Calculated results with some random noise added

{"formula": "GaP", "sg": "F-43m", "case": "interstitial H atom with charge +1, zinc-blende", "xc": "approximate r2SCAN", "migration enthalpy (in all three dimensions) [eV]": 0.76}
{"formula": "quartz-type GeO2", "case": "Sn_i^+4", "xc": "approximate HSE06", "remark": "r2SCAN's barrier changed by -0.35 eV from the smaller supercell to the larger, so it may not be converged in the cell's size", "kinetic barrier to long-range diffusion (along [0 0 1]) [eV]": 0.74}
{"formula": "ZnS", "sg": "F-43m", "case": "Si substituting Zn and migrating via a Zn vacancy carrying total charge 0, zinc-blende", "xc": "approximate r2SCAN", "migration energy (in all three dimensions) [eV]": 2.1}
{"formula": "AlAs", "sg": "F-43m", "case": "Sb atom at an interstitial site in charge state +1, zinc-blende", "xc": "approximate r2SCAN", "hopping barrier for long-range diffusion (in all three dimensions) [eV]": 0.93}
{"formula": "zinc-blende CdTe", "case": "Fe interstitial in the +2 charge state, unpaired electrons: 4", "xc": "approximate r2SCAN", "remark": "The search reached its limit of time before it had tried every likely hop, so a lower path is likelier than usual", "migration energy (in all three dimensions) [eV]": 0.07}
{"formula": "4H-SiC", "case": "Cu on interstitial sites carrying total charge +1", "xc": "approximate HSE06", "activation energy for migration (in all three dimensions) [eV]": 2.05}
{"formula": "SiGe", "sg": "F-43m", "case": "interstitial B atoms [+1], ordered zinc-blende", "xc": "approximate HSE06", "migration enthalpy (in all three dimensions) [eV]": 0.86}
{"formula": "bixbyite In2O3", "case": "Hf_In with a neighbouring V_In, q = -2", "xc": "approximate r2SCAN", "activation energy for migration (in all three dimensions) [eV]": 2.95}